| crystal | method | result |
|---|---|---|
| Fm-3m LiI(100) on Pm-3m RbMnF3(100) | ML-r²SCAN+rVV10 with HSE06 band edges | valence band offset of LiI with respect to RbMnF₃ 1.29 eV |
| film of BaBr₂ (100) on Sb₂AsS₂ (201̄) | ML-r²SCAN+rVV10 with HSE06 band edges | valence band offset of BaBr₂ with respect to Sb₂AsS₂ -2.89 eV |